These calculated values have been blurred a little, so none is exact

Crystal  Symmetry  System  Method  Remark  Result
BeO  P63mc  interstitial P diffusion, wurtzite, charge -1  approximate HSE06  -  activation energy for migration (in all three dimensions) 1.18 eV
zinc-blende InP  -  complex of P at an In site and S on the P site  approximate HSE06  -  binding energy (positive if they attract) (between neutral defects) 1.25 eV
monoclinic HfO2  -  Sc_Hf substitution beside Nb substituting for Hf  approximate HSE06  -  neutral complex dissociation energy 3.54 eV
bulk 2H-WS2  -  nitrogen replacing a sulfur atom  approximate HSE06  -  distance of the 0/-1 level below the conduction band 1.58 eV
β-Ga2O3  C2/m  Fe_Ga-N_O complex  approximate HSE06  -  ε(0/-1) measured down from the conduction band edge 1.21 eV
wurtzite GaN  -  1NN complex of a vacant Ga site with one Be atom in place of a host Ga atom  approximate HSE06  Be_Ga–v_Ga(0) can rearrange into a lower defect; Be_Ga–v_Ga can rearrange into a lower defect  stabilization energy of the pair in Be_Ga(-1) + v_Ga(+1) → Be_Ga–v_Ga(0) 0.48 eV
ZnS  F-43m  interstitial argon diffusion, zinc-blende, charge 0  approximate r2SCAN  The lowest form's or the saddle's largest moves, in the smaller cell and then in HSE06, add up to over 0.8 Å, so HSE06's value is less sure  long-range migration barrier (in all three dimensions) 0.18 eV
Si-I  -  complex of an extra Cr atom between lattice sites and the Al-on-Si substitution at nearest-neighbour separation  approximate HSE06  -  ε(+1/0) referenced to the valence band edge -0.14 eV
zinc-blende GaSb  -  Zr interstitial in charge state +2, unpaired electrons: 2  approximate r2SCAN  If the spin changes on the way, to 0 unpaired electrons, the barrier in r2SCAN could be as low as 1.59 eV  rate-limiting migration barrier (in all three dimensions) 1.69 eV
anatase TiO2  -  interstitial H atom paired with Y at a site normally held by Ti at nearest-neighbour distance  approximate HSE06  -  pair binding energy for a Fermi level at mid-gap 0.34 eV
SiC  P63mc  La atom at an interstitial site, q = +3, 4H  approximate r2SCAN  -  migration barrier (within the (0 0 1) plane) 2.76 eV
GeO2  P3121  interstitial N atom in the +3 charge state, α-quartz  approximate HSE06  -  migration enthalpy (along [0 0 1]) 1.1 eV
cubic diamond (C)  -  Be at a site normally held by C as a nearest neighbour of substitutional O on the C site  approximate HSE06  -  +1/0 thermodynamic level (from VBM) 0.08 eV
Hf0.5Zr0.5O2 in hafnia's polar orthorhombic form, with Hf and Zr in alternate (001) planes  -  complex of the F_O substitutional defect and the O_i defect at nearest-neighbour separation  approximate HSE06  the host may rearrange around F_O–O_i(+1); F_O–O_i(-1) has rearranged away from the named sites  +1/-1 level relative to the VBM 1.42 eV
m-ZrO2  -  C at an O site next to a Sc_Zr substitution  approximate HSE06  -  pair binding energy for a Fermi level at the conduction band's bottom -0.07 eV
bixbyite In2O3  -  complex of Ga on the In site and Ge replacing an In atom  approximate HSE06  -  binding energy associated with Ga_In(0) + Ge_In(+1) → Ga_In–Ge_In(+1) 0.03 eV